# Neural-network predictions for real and hypothetical materials (not calculations)

Pt, Ge at infinite dilution by ML-r²SCAN → solution enthalpy referenced to the pure solute element -0.72 eV
SiMgOxNy glass (Si:Mg = 91:9, O:N = 75:25) by ML-r²SCAN (remark: a learned potential made the glass) → low-frequency dielectric constant 5.44
Sr₃GeO₅ (space group P4/ncc) by ML-r²SCAN → ε∞ 3.30
Na₄CuTeO₆(1 0 1̄) surface (space group C2/c) by ML-r²SCAN → surface energy 0.65 J/m^2